A fitted model's guesses:

Crystal	Symmetry	System	Functional	Remark	Result
Br6GeK2Pb	R3	-	ML-hybrid DFT (HSE06)	-	predicted band gap 2.6 eV
ordered Rb2Mo0.5W0.5O4	I-4m2	-	ML-DFT (r2SCAN)	-	conduction-band effective mass 2.5 m0
C10H12O3	P21	at 300 K	ML-DFT (r2SCAN)	-	lattice thermal conductivity κ_pure of isotopically pure material 1.4 W/(m·K)
Ir	Fm-3m	dilute Rh solute	ML-DFT (r2SCAN)	-	enthalpy of dissolution of the solute from its elemental form -0.1 eV
amorphous Fe57Co22Ti21	-	-	ML-DFT (r2SCAN)	a learned potential made the glass	dens. 7.2 g/cm3
a-Te-Ge (35 at.% Ge, balance Te)	-	-	an ML model of a learned potential	-	dens. 5.4 g/cm3
Pm-3m TiTc(100) on Fm-3m CaTe(100)	-	-	ML-r2SCAN+rVV10 with HSE06 band edges	this method failed a lab check	n-type Schottky barrier height 0.4 eV
BaFe2LaO5	P4/mmm	-	ML-r2SCAN+U	-	ΔE_f -2.6 eV atom⁻¹
MoNaO6V	Cm	-	ML-DD-RSH-CAM with spin-orbit coupling	-	predicted band gap 5.3 eV
Au2CaI14Rb2	Cm	-	ML-r2SCAN+rVV10	-	conduction-band effective mass 0.6 m0
Cu6NbWTe8	P-4m2	-	ML-r2SCAN+rVV10	-	Drude plasma frequency 1.3 eV
amorphous As28Si23Se35S14	-	-	ML-r2SCAN+D3	a learned potential made the glass	formation energy per atom -0.2 eV atom⁻¹
Cu3MgZn2	P4/mmm	magnesium vacancy migration, path: the easiest	ML-r2SCAN on a learned potential's paths	-	migration energy barrier 0.7 eV
Ga0.25Al0.75P/GaP interface, (001) orientation, at the in-plane lattice constant of GaAs	-	-	ML-HSE06 + SOC	this method failed a lab check	valence band discontinuity ΔE_v (positive if higher in Al0.75Ga0.25P) -0.5 eV
fcc Pd(110)/orthorhombic Ag2O3(010)	-	-	ML-r2SCAN+rVV10 with HSE06 band edges	this method failed a lab check	n-type Schottky barrier height 0.4 eV
Rh4Zn2Zr3	C2/m	-	ML-DFT (r2SCAN)	-	Drude plasma frequency 3.5 eV